According to an ML model of a dielectric-dependent hybrid with spin–orbit coupling, SrSn0.75Ti0.25O3/BaTiO3 on La0.5Y0.5Al0.5Sc0.5O3(001) (remark: this method failed a lab check) has a VBO (SrSn₀.₇₅Ti₀.₂₅O₃ − BaTiO₃) of -0.79 eV.
According to ML-r2SCAN, the (010) surface of Ba5La7Bi9O39 (Cmc21) has a surface energy per unit area of 0.72 J/m².